Machine-learning estimates, not calculations

- hexagonal TaB2 (10-11) on top of hexagonal Y5Ge3 (10-10): ML-estimated r²SCAN+rVV10 work of separation 3.07 J m⁻²
- Fd-3m Bi2Ir2O7(110) on Fm-3m Rb2PtCl6(110): ML-estimated r²SCAN+rVV10 (remark: this method failed a lab check: work of separation) work of separation 0.78 J m⁻²